Surrogate-model predictions

crystal; space group; case; functional; remark; result
fcc Pt; -; diffusion of the I_{Pt}-V_{Pt} complex; ML-predicted r2SCAN; -; migration barrier 1.34 eV
4H-SiC; P63mc; O on C's site next to Zn on C's site; surrogate HSE06; -; pair binding energy (positive if bound) for Fermi energy at the valence band edge 0.17 eV
wurtzite BeO; P6₃mc, #186; lithium–sulfur complex (Li_{Be}–S_{O}); surrogate HSE06; -; pair binding energy (positive if bound) for Li_{Be}[+1] + S_{O}[+2] -> (Li_{Be}-S_{O})[+3] 2.43 eV
baddeleyite-type HfO₂; -; iron–lutetium complex (Fe_{Hf}–Lu_{Hf}); ML-HSE06; shallow levels aren't counted; (−1/−2) level relative to the valence band maximum 1.44 eV
Si-I; -; complex formed by tin on a lattice site and vanadium at an interstitial site; estimated HSE06; -; pair binding energy (positive if bound) for Sn_{Si}[0] + vanadiumᵢ[+2] -> (Sn_{Si}-vanadiumᵢ)[+2] 0.13 eV
zinc-blende SiGe; -; scandium–hydrogen complex (Sc_{Ge}–Hᵢ), modeled as an ordered alloy; surrogate HSE06; -; pair binding energy (positive if bound) for Fermi energy at the valence band edge 0.9 eV
monoclinic ZrO₂; -; arsenic–barium complex (As_{Zr}–Ba_{Zr}); surrogate HSE06; shallow levels aren't counted; (−1/−3) level relative to the valence band maximum 3.65 eV
α-quartz SiO₂; -; interstitial germanium diffusion, +4 charge state; estimated r2SCAN; -; migration barrier 0.66 eV
diamond-cubic Ge; -; diffusion of the Fe_{Ge}-V_{Ge} complex, neutral; ML-estimated r2SCAN; -; migration barrier 0.9 eV
wurtzite GaN; P6₃mc, #186; molybdenum–beryllium complex (Mo_{Ga}–Beᵢ); estimated HSE06; shallow levels aren't counted; (+4/+3) level relative to the valence band maximum 0.66 eV
beta-Ga₂O₃; C2/m, #12; carbon–carbon complex (Cᵢ–Cᵢ); ML-estimated HSE06; shallow levels aren't counted; (+2/+1) level relative to the valence band maximum 2.87 eV
wurtzite AlN; P6₃mc, #186; indium–magnesium complex (In_{Al}–Mg_{Al}); surrogate HSE06; -; pair binding energy (positive if bound) for In_{Al}[0] + Mg_{Al}[−1] -> (In_{Al}-Mg_{Al})[−1] -0.05 eV
2H-WSe2; P63/mmc; interstitial C next to interstitial O; surrogate HSE06; -; pair binding energy (positive if bound) for Cᵢ[0] + Oᵢ[0] -> (Cᵢ-Oᵢ)[0] 1.78 eV
HfZrO4; Pc; C on Zr's site next to W on Zr's site, an ordered alloy; estimated HSE06; -; pair binding energy (positive if bound) for C_{Zr}[+1] + W_{Zr}[+2] -> (C_{Zr}-W_{Zr})[+3] 0.62 eV
orthorhombic YF₃; -; interstitial palladium diffusion, neutral; surrogate r2SCAN; -; migration barrier 0.79 eV
A-type La₂O₃; -; carbon–chlorine complex (C_{La}–Clᵢ); estimated HSE06; shallow levels aren't counted; (+4/+3) level's depth below the conduction band minimum 4.81 eV